These calculated values have been blurred a little, so none is exact

formula & symmetry & case & functional & remark & result \\
\hline
zinc-blende Si$_{0.5}$Ge$_{0.5}$ & - & (B$_{Si}$ + B$_{Si}$) complex, long-range-ordered alloy & approximate HSE06 & B_Si–B_Si(-2) can rearrange into a lower defect; B_Si(-1) can rearrange into a lower defect & binding energy of the complex (isolated defects minus complex) for B$_{Si}$ (q = -1) + B$_{Si}$ (q = -1) -> (B$_{Si}$-B$_{Si}$) (q = -2) -0.61 eV \\
hafnon (HfSiO$_4$) & - & (Al$_{Si}$ + Al$_{Si}$) complex & approximate HSE06 & - & binding energy of the complex (isolated defects minus complex) for neutral defects 1.02 eV \\
GaP & - & migration of the chlorine interstitial, q=+1 & approximate HSE06 & - & migration barrier in all three dimensions 0.59 eV \\
Au & Fm-3m & Cu migration by the vacancy mechanism, fcc, on Au's site, paired with a vacancy of Au & approximate r2SCAN & - & migration barrier in all three dimensions 0.71 eV \\